Machine-learning estimates, not calculations

V(110)/TiSi(210) (FeB structure) stack by ML-r2SCAN+rVV10 (remark: this method has passed no lab check, and failed one on pairs that react) => interface separation energy 4.1 J/m²
Fm$\bar{3}$m Cs$_2$SnCl$_6$(111)/Pmn2$_1$ Cu$_2$HgSiS$_4$(010) by ML-r2SCAN+rVV10 => work of separation per unit area 0.2 J/m²